Estimates for ideal, clean interfaces

formula  method  remark  work of separation [J/m²]
Mo₃Ga(100) (Pm3̄n) deposited on SrY₂O₄(001) (Pnma)  ML-r²SCAN+rVV10  this method failed a lab check: work of separation  1.7
HfO₂(100) (Pca2₁) deposited on K₃OI(100) (Pm3̄m)  ML-r²SCAN+rVV10  -  2.18
AgLaOS(001) (P4/nmm) deposited on PbI₂(0001) (P6₃mc) [4H polytype]  ML-r²SCAN+rVV10  -  0.48
LuMg(110) (Pm3̄m) deposited on ZrCoBi(110) (F4̄3m)  ML-r²SCAN+rVV10  this method failed a lab check: work of separation  2.41
Na(111) (Im3̄m) deposited on YAg(111) (Pm3̄m)  ML-r²SCAN+rVV10  -  1.19
MnIr(101) (P4/mmm) deposited on Al₂O₃(100) (C2/m)  ML-r²SCAN+rVV10  this method failed a lab check: work of separation  1.02
Pnma SrRuO3(010) on P-3m1 TiTe2(0001)  ML-r²SCAN+rVV10  -  0.77
MgAu(110) (Pm3̄m) deposited on Cu₆Sn₅(001) (C2/c)  ML-r²SCAN+rVV10  -  1.74
Fm-3m ZrB12(111) on R-3m Bi2GeTe4(0001)  ML-r²SCAN+rVV10  this method failed a lab check: work of separation  1.13
rock salt-type LiF(110)/Fe(110) interface  ML-r²SCAN+rVV10  this method failed a lab check: a work of adhesion's change between two substrates  0.93
Pt₂Si(101) (I4/mmm) deposited on Zr₃AlN(021) (Cmcm)  ML-r²SCAN+rVV10  -  4.01
V₃Ge(110) (Pm3̄n) deposited on KLaO₂(0001) (R3̄m)  ML-r²SCAN+rVV10  this method failed a lab check: work of separation  0.57
YP(100) (Fm3̄m) deposited on YCuS₂(100) (Pnma)  ML-r²SCAN+rVV10  this method failed a lab check: work of separation  0.86
ZrSiSe(001) (P4/nmm) deposited on TiAl₃(001) (I4/mmm)  ML-r²SCAN+rVV10  -  1.36
MgAu(100) (Pm3̄m) deposited on Bi₂Al₄O₉(100) (Pbam)  ML-r²SCAN+rVV10  this method failed a lab check: work of separation  0.4
SrMg(100) (Pm3̄m) deposited on Ti₅Si₃(101̄0) (P6₃/mcm)  ML-r²SCAN+rVV10  -  2.26